Output of a DFT surrogate for materials that may not exist (not first-principles results):

Crystal, Symmetry, Theory, Remark, Predicted bandgap energy [eV]
monoclinic Ba2Te3MoP2O16, C2/c, ML-DFT-HSE06, -, 3.8
cubic Fr2LiTlF6, Fm-3m, ML-DFT-HSE06, -, 5.1
monoclinic C6H12CuN2O4, P2_1/c, ML-DD-r2SCANH with spin-orbit coupling, -, 5.9
orthorhombic Sr2BiFeSe5, Cmc2_1, ML-DFT-HSE06, -, 1.6
tetragonal Ni34Mn3O40, I4/mmm, ML-DFT-HSE06, -, 3.1
triclinic Ca24Po5MoO36, P-1, ML-DFT-HSE06, -, 1.9
NaSm3GeS7, P63, ML-DFT-HSE06, 4f levels left out, 3.0
tetragonal BaY2ZnS5, I4/mcm, ML-DFT-HSE06, -, 2.2
C19H13BrO, P-1, ML-DFT-HSE06, -, 3.2
Ba3Al2N4, Pnna, ML-GW (G₀W₀@r2SCAN), -, 2.9
monoclinic CrGa2Fe3O9, C2/c, ML-DFT-HSE06, -, 3.0
SrMg2ZnSe4, Cmcm, ML-DFT-HSE06, -, 2.8
tetragonal GaF4, I4_1/amd, ML-DFT-HSE06, -, 5.3
CsPO3, P212121, ML-DFT-HSE06, -, 6.9
tetragonal Gd4Si2TeSe2O7, I4_1/amd, ML-DFT-HSE06, -, 2.7
orthorhombic La2GeTe, Pmmn, ML-DFT-HSE06, -, 0.0
monoclinic Ba2NbAlC3N8, P2_1/c, ML-DFT-HSE06, -, 2.8
triclinic Ce2Te2F15, P1, ML-DFT-HSE06, -, 2.3
tetragonal ZrSc2PtO8, I4_1/acd, ML-DFT-HSE06, -, 0.9
PtFe4O8, R-3m, ML-DFT-HSE06, -, 2.3
cubic Cs2SrPbF6, Fm-3m, ML-DFT-HSE06, -, 6.1
triclinic MoLu14O24, P1, ML-DFT-HSE06, -, 3.6
monoclinic C11H12N2O, P2_1, ML-DFT-HSE06, -, 4.3
triclinic Mg3Pb2O7, P-1, ML-DFT-HSE06, -, 2.3